compound; theory; mass per unit volume [g cm⁻³]
GeSbSeS glass (atomic ratio Ge:Sb:Se:S = 12:13:56:19); an ML model of a learned potential; 4.09
amorphous Sb45Na15S30Se10; an ML model of a learned potential; 4.68
Si26.7Sc8O65.3 glass; an ML model of a learned potential; 2.44
GeSiAsSe glass (atomic ratio Ge:Si:As:Se = 28:40:23:9); an ML model of a learned potential; 4.18